All values below are estimates from a machine-learned model of what the named method would give, not calculations or measurements. Some random noise has been added.

The defect-pair binding energy obtained with ML-estimated HSE06 for an interstitial Cr atom and an interstitial vanadium atom on neighbouring sites in orthorhombic Si2N2O (remark: all defects neutral) is 3.2 eV.
Q: What is the ML-estimated HSE06 pair binding energy for one Cl atom in an interstitial position immediately neighbouring one Sr atom in place of a host La atom in rhombohedral LaAlO3 (remark: all defects neutral)? A: 0.7 eV.
In this work, the pair binding energy (neutral charge states, negative if unbound) for a pair of adjacent defects in SrTiO3 comprising the S_O substitutional defect and an extra Al atom between lattice sites at the ML-estimated HSE06 level is 0.5 eV.
Entry for a defect pair in Cu2O (Pn-3m) with Ca on the Cu sublattice next to a single Na interstitial: ML-estimated HSE06 association energy (energy released on pairing, with all species neutral) = 1.20 eV.
In ML-estimated HSE06, the pair binding strength (energy by which the neutral pair lies below its separate neutral constituents) associated with a pair of adjacent defects in bixbyite In2O3 comprising the Ge_In substitutional defect and an extra Cr atom between lattice sites is about 0.9 eV.
The ML-estimated HSE06 result for the neutral-pair binding energy (positive when the pair is more stable than its separate neutral parts) of the 1NN complex of substitutional Bi on the P site with one N atom in an interstitial position in InP (F-43m) is 0.7 eV.
Based on ML-estimated HSE06, the defect-defect binding energy for one Li atom in an interstitial position paired with the Ni_i defect at nearest-neighbour distance in 3C-SiC (remark: all defects neutral) is estimated at 1.2 eV.
For the binding energy (neutral pair relative to its separate neutral parts, positive if bound) for Cd substituting for Al and substitutional Sb on the N site side by side in AlN (P63mc), the ML-estimated HSE06 value is about 1.62 eV.
